Predictions of a model fitted to DFT for real and hypothetical materials (not first-principles results)

When YCrS3 (Pnma) is calculated with ML-r2SCAN, the vibrational contribution to the free energy at 100 K is 39.1 meV per atom. When Si0.28125Ge0.71875/Si0.375Ge0.625 on Si0.5Ge0.5(001) is calculated with ML-HSE06 + spin-orbit coupling, the estimated bandgap of Si0.28125Ge0.71875 is 0.87 eV. We ran ML-r2SCAN on Na2Mn2Nb3O9N (P213) and found that its shear-wave speed c_s is 2.97 km/s. We ran ML-r2SCAN on Sc5Zr4In (P4/mmm) and found that its total magnetic moment per atom is 0.001 Bohr magnetons per atom.